Machine-learning estimates, not calculations

HoMg(110)/sodium fluoride (100) junction; ML-r²SCAN+rVV10 (remark: this method failed a lab check: work of separation); work of separation: 0.53 J m⁻²
LaMg3(110)/rhodium(100) junction; ML-r²SCAN+rVV10; work of separation: 4.06 J m⁻²
Cmcm LaRh(111) on Pm-3m LaMg(100); ML-r²SCAN+rVV10; work of separation: 1.96 J m⁻²
nickel(II) sulfide (11-20)/Ru5Si3(010) junction; ML-r²SCAN+rVV10; work of separation: 2.76 J m⁻²